Within an ML model of a dielectric-dependent hybrid with spin–orbit coupling, the LaAl₀.₅Ga₀.₅O₃–CaHfO₃ heterointerface grown on KTaO₃(001) (remark: this method failed a lab check) is found to have a valence-band edge of the first layer above that of the second layer of 0.51 eV.